ML-r2SCAN+rVV10 predicts that C8H10N4O4S (P-1) has a mh* of 9.0 m_0.

ML-r2SCAN+rVV10 predicts that Tl12Te2SeS3 (P1) has a mh* of 0.67 m_0.

ML-r2SCAN predicts that RbKF2 (R-3m) has a mh* of 7.0 m_0.

ML-r2SCAN gives Ag2TeSeS2 (Cc) a mh* of 1.22 m_0.

ML-r2SCAN+rVV10 predicts that C6H18IrCl2NGe2 (P-1) has a mh* of 13.8 m_0.

ML-r2SCAN gives Ba2BiPuO6 (Fm-3m) a mh* of 1.84 m_0.

ML-r2SCAN+U predicts that CaMn3O5 (P2_1/m) has a mh* of 3.06 m_0.

ML-r2SCAN gives MgCuCl3F (I4/mcm) a mh* of 3.9 m_0.

ML-r2SCAN+rVV10 gives RbYS4 (P4/nbm) a mh* of 0.52 m_0.

ML-r2SCAN predicts that CsBa3PbBi (Pmc2_1) has a mh* of 1.15 m_0.

ML-r2SCAN+rVV10 gives Ba3Ca2SnSe6O3 (P-1) a mh* of 1.45 m_0.

ML-r2SCAN+U predicts that Ni2WO5 (C2/c) has a mh* of 3.4 m_0.

ML-r2SCAN+rVV10 gives Cs2AgYBr6 (I4/m) a mh* of 1.09 m_0.

ML-HSE06 with spin-orbit coupling where it matters, averaged at 300 K, over all directions predicts that Cs4ZnCdTe2S2 (Pm) has a direction-averaged hole mass from HSE06 of 1.09 m_0.

ML-r2SCAN+U gives Fr4NpF10 (I4/m) a mh* of 24.2 m_0.

ML-r2SCAN+rVV10 gives YICl2 (C2/m) a mh* of 1.80 m_0.

ML-r2SCAN predicts that AgCu2O2 (Pnma) has a mh* of 2.13 m_0.

ML-r2SCAN predicts that pyrite-type PtAs2 has a mh* of 0.229 m_0.

ML-r2SCAN gives CoSbO4 (I4_1md) a mh* of 2.16 m_0.

ML-r2SCAN predicts that AlC2P (Pmc2_1) has a mh* of 0.74 m_0.

ML-r2SCAN predicts that KNa3WO5 (C2/m) has a mh* of 8.6 m_0.

ML-r2SCAN gives K2BaAuBO3 (P63/mmc) a mh* of 1.76 m_0.

ML-r2SCAN+rVV10 predicts that Ac4TeSeS4 (Pm) has a mh* of 0.86 m_0.

ML-r2SCAN predicts that SrLiRhF6 (P312) has a mh* of 30.0 m_0.